ML-HSE06 + spin-orbit coupling gives the ZnCdTe (Zn fraction 0.25)–cadmium telluride heterointerface (substrate: MgTe(110)) (remark: this method failed a lab check) a hole barrier from the first layer into the second of -0.03 eV. ML-r²SCAN+rVV10 predicts that SmAgS2 in I41md has a mean electron mass of 0.35 m_e. ML-r2SCAN gives Rb3Au2IO2F14 in Cmcm, No. 63 an electronic permittivity of 2.40. ML-HSE06 + spin-orbit coupling predicts that the In0.5Al0.0625Ga0.4375As–Hg0.375Zn0.3125Mg0.3125S0.875Te0.125 heterointerface (substrate: GaSb(001)) (remark: this method failed a lab check) has an electron barrier from the first layer into the second of 0.21 eV.